Cl24Cs3Ge2MnZr3 (space group #3) was studied in ML-r²SCAN+U+rVV10, where its hole mass (along c) equals 14.5 m_e.

Cl7Fe2Fr (space group #2) was studied in ML-r²SCAN+U+rVV10, where its hole mass (along c) equals 10.3 m_e.